Estimated by a model fitted to DFT

At the ML-predicted r²SCAN+rVV10 level, P63/mmc ScTe(10-13) on P-3m1 SrZn2As2(0001) (remark: this method failed a lab check: work of separation) shows an interfacial work of separation of 1.26 J/m2.

At the ML-predicted r²SCAN+rVV10 level, Pm-3m FeRh(111) on a P6/mmm YCu₅(11-21) substrate shows an interfacial work of separation of 3.24 J/m2.

According to ML-predicted r²SCAN+rVV10, R-3m Bi(01-12) on a C2/c GdNbO₄(110) substrate (remark: this method failed a lab check: work of separation) has an interfacial work of separation of 0.36 J/m2.

According to ML-predicted r²SCAN+rVV10, Pmmn RuB2(001) on P-4m2 AlGaAs2(001) [zincblende (100)] (remark: this method failed a lab check: work of separation) has an interfacial work of separation of 2.09 J/m2.